Estimated by a model fitted to DFT

Calculations on a Nb_Hf substitution next to the O vacancy in o-HfO2 (space group Pca21) with estimated HSE06 yield a binding energy (positive if they attract) (Nb_Hf(+1) + v_O(+1) → Nb_Hf–v_O(+2)) of 0.38 eV.
Calculations on Ga on C's site next to Ga on Si's site in 4H-SiC (space group P63mc) with estimated HSE06 (remark: shallow levels aren't counted) yield a position of the +1/0 level above the VBM of 0.66 eV.
With estimated HSE06, we obtain for a complex of Lu replacing a Si atom and a K atom at an interstitial site in silicon a binding energy for Lu_Si(-1) + K_i(+1) → Lu_Si–K_i(0) of 0.65 eV.